Machine-learning estimates, not calculations

Compound & Method & Remark & Separation work [J m⁻²] \\
\hline
Th(111) [Fm$\bar{3}$m] with a Ti$_{3}$AlN(100) [Pm$\bar{3}$m] overlayer & ML-predicted r²SCAN+rVV10 & - & 2.48 \\
Si$_{3}$N$_{4}$(0001) [P6$_{3}$/m] with a Ti$_{2}$AlN(0001) [P6$_{3}$/mmc] overlayer & ML-predicted r²SCAN+rVV10 & this method failed a lab check: work of separation & 4.4 \\
YNiSb(110) [F$\bar{4}$3m] with a Pd(110) [Fm$\bar{3}$m] overlayer & ML-predicted r²SCAN+rVV10 & this method failed a lab check: work of separation & 3.19 \\
GeAsSe(001) [Pnna] with a NdN(100) [Fm$\bar{3}$m] overlayer & ML-predicted r²SCAN+rVV10 & - & 0.7 \\
P-3m1 PtSe2(0001) on P63/mmc Zr(0001) & ML-predicted r²SCAN+rVV10 & - & 2.39 \\
Cu$_{2}$CdSiTe$_{4}$(103) [I$\bar{4}$2m] with a TaRu(101) [P4/mmm] overlayer & ML-predicted r²SCAN+rVV10 & this method failed a lab check: work of separation & 2.38 \\
Fd-3m Bi2Ir2O7(100) on P4/nmm WO3(001) & ML-predicted r²SCAN+rVV10 & this method failed a lab check: work of separation & 0.65 \\
Ta(100) [Im$\bar{3}$m] with a Mo$_{5}$Si$_{3}$(100) [I4/mcm] overlayer & ML-predicted r²SCAN+rVV10 & - & 4.82 \\